Calculated results with some random noise added

crystal & system & functional & (3−/−) thermodynamic transition level above the valence band edge [eV] \\
\hline
ferroelectric orthorhombic hafnium oxide & Ta-for-Hf substitution adjacent to a Zr-for-Hf substitution (TaHf–ZrHf) & approximate HSE06 & 4.81 \\